These calculated values have been blurred a little, so none is exact

formula & space group & case & functional & remark & result \\
\hline
hafnon (HfSiO$_{4}$) & - & N dopant on an O site next to H in an interstitial position & approximate HSE & - & E$_{b}$ (N$_{O}^{1-}$ + H$_{i}^{1+}$ → (N$_{O}$–H$_{i}$)$^{0}$, energy released on pairing) 1.73 eV \\
monoclinic HfO$_{2}$ & P2$_{1}$/c, #14 & Ba dopant on a Hf site next to a La dopant on a Hf site & approximate HSE & - & E$_{b}$ (Ba$_{Hf}^{2-}$ + La$_{Hf}^{1-}$ → (Ba$_{Hf}$–La$_{Hf}$)$^{3-}$, energy released on pairing) -0.14 eV \\
β-Ga2O3 & C2/m & Be on Ga's site next to Zn on Ga's site & approximate HSE & - & E$_{b}$ (Be$_{Ga}^{1-}$ + Zn$_{Ga}^{1-}$ → (Be$_{Ga}$–Zn$_{Ga}$)$^{2-}$, energy released on pairing) -0.56 eV \\
monoclinic ZrO$_{2}$ & - & Ge dopant on a Zr site next to a Ta dopant on a Zr site & approximate HSE & - & E$_{b}$ (Ge$_{Zr}^{1+}$ + Ta$_{Zr}^{1+}$ → (Ge$_{Zr}$–Ta$_{Zr}$)$^{2+}$, energy released on pairing) 0.26 eV \\
w-AlN & - & Ge dopant on an Al site next to a S dopant on a N site & approximate HSE & - & E$_{b}$ (neutral pair from neutral constituents, energy released on pairing) 2.35 eV \\
wurtzite GaN & - & C dopant on a N site next to an In dopant on a Ga site & approximate HSE & - & E$_{b}$ (Fermi level in the middle of the gap, energy released on pairing) -0.31 eV \\
4H-SiC & P6$_{3}$mc, #186 & S dopant on a C site next to a native C interstitial & approximate HSE & S_C–C_i(-1) has rearranged away from the named sites & E$_{b}$ (Fermi level at the conduction band minimum, energy released on pairing) 2.42 eV \\
diamond cubic Si & Fd$\bar{3}$m, #227 & substitutional Zn next to Na in an interstitial position & approximate HSE & - & E$_{b}$ (Zn$_{Si}^{2-}$ + Na$_{i}^{1+}$ → (Zn$_{Si}$–Na$_{i}$)$^{1-}$, energy released on pairing) 1.2 eV \\
ZB GaAs & - & Si dopant on an As site next to Li in an interstitial position & approximate HSE & - & E$_{b}$ (Fermi level at the valence band maximum, energy released on pairing) 0.72 eV \\
diamond-cubic Ge & - & substitutional Al next to substitutional Si & approximate HSE & - & E$_{b}$ (neutral pair from neutral constituents, energy released on pairing) -0.04 eV \\
hexagonal La2O3 & P-3m1 & Ge on La's site next to N on O's site & approximate HSE & Ge_La–N_O(+5) may not be converged; N_O(+4) may not be converged & E$_{b}$ (Ge$_{La}^{1+}$ + N$_{O}^{4+}$ → (Ge$_{La}$–N$_{O}$)$^{5+}$, energy released on pairing) 1.19 eV \\
monoclinic ordered Hf$_{0.5}$Zr$_{0.5}$O$_{2}$ & Pc, #7 & Al dopant on a Hf site next to a Ta dopant on a Hf site, chemically ordered alloy & approximate HSE & the host may rearrange around Al_Hf–Ta_Hf(+2); the host may rearrange around Al_Hf(+1) & E$_{b}$ (Al$_{Hf}^{1+}$ + Ta$_{Hf}^{1+}$ → (Al$_{Hf}$–Ta$_{Hf}$)$^{2+}$, energy released on pairing) 0.47 eV \\